ML estimates for materials that may not exist (not simulated directly):

When NaAuH4 [C2/c] is calculated with ML-r2SCAN+SOC, the magnitude of the conduction-band spin splitting is 0 meV.